# Neural-network predictions for real and hypothetical materials

| Crystal | Theory | Remark | Ideal work of separation [J/m²] |
|---|---|---|---|
| hexagonal AuSn(0001)/orthorhombic rhodium(III) oxide (001) stack | ML-r2SCAN+rVV10 | this method failed a lab check | 2.01 |